ML-r2SCAN meta-GGA predicts that W4Sn3Ca4Se2S13 [Pna21] has a CBM effective mass of 0.91 m_0.